Estimated by a model fitted to DFT

crystal & case & functional & remark & result \\
\hline
polar orthorhombic HfO2 & nearest-neighbor pair of a F_i interstitial and a carbon interstitial & estimated HSE06 & shallow levels aren't counted & (-1/-3) level measured from the valence band maximum 3.91 eV \\
silicon & interstitial Cr next to interstitial Fe & ML-predicted HSE06 & - & association energy for Cr_i(+1) + Fe_i(0) → Cr_i–Fe_i(+1) 0.45 eV \\
4H-SiC & Cl at an interstitial site next to Sc on the Si sublattice & ML-estimated HSE06 & - & fixed-charge binding energy (q = +1) 0.97 eV \\